Properties predicted by machine learning for real and hypothetical materials (not first-principles results)

cubic Y2O3(110)/orthorhombic SnWO4(010); ML-r2SCAN+rVV10 with HSE06 band edges; valence offset (film less substrate): -1.77 eV
ZnInAsSe (R3m), As vacancy, in the growth that favours it most; ML-r2SCAN+rVV10 with HSE06 band edges (remark: further charges may be stable); formation energy with Fermi level in mid gap: 1.88 eV
Ca3Na4TeBr8 (#2); ML-DFT-r2SCAN; shear modulus: 11.6 GPa
cubic ZrRh3(110) on top of cubic MgO(100); ML-r2SCAN+rVV10 (remark: this method failed a lab check); work of separation: 1.30 J/m²
ZnTe (#160), Te antisite on the Zn site (TeZn); ML-r2SCAN with HSE06 band edges (remark: further charges may be stable); transition level above valence band (0/-1): 1.35 eV
SrP2O6 (#162), C atom occupying an O lattice site (CO); ML-DFT-HSE06 (remark: further charges may be stable); transition level above valence band (+1/0): 3.15 eV
film of Ge0.7Ca0.3O1.7 on 4H-SiC; ML-r2SCAN with hybrid band edges (remark: a learned potential made the glass; this method failed a lab check); electron barrier: 0.05 eV
TiCrNaO4 (#5); ML-PBEsol+U; static permittivity: 18.3
CaSeO4 (#14), neutral vacancy on the Se sublattice (VSe), Se-rich growth conditions; ML-DFT-r2SCAN; defect formation energy: 6.22 eV
Al2Zn(1 0 1) slab (#58); ML-DFT-PBEsol; work function: 4.19 eV
Al2O3-HfO2-TiO2 glass (molar ratio 55:23.3:21.7); ML-DFT-r2SCAN (remark: a learned potential made the glass); static dielectric constant: 12.3
Ag3Ba7B3H12Br14 (#8); ML-DFT-r2SCAN; electronic permittivity: 3.49
Mg4ON2 (#160); ML-DFT-HSE06; electronic permittivity: 4.30
MnSr3N3 (#176); ML-DFT-r2SCAN; shear modulus: 35.8 GPa
Sc4Se3O2 (#136); ML-DFT-r2SCAN; phonon-limited resistivity at 300 K: 82 μΩ cm
amorphous SiO2/HfO2 stack with an oxide layer whose cations are 50% silver and 50% tungsten; ML-DFT-r2SCAN (remark: a learned potential made the glass; this method failed a lab check; the HfO2 is largely crystalline); threshold shift: -0.679 V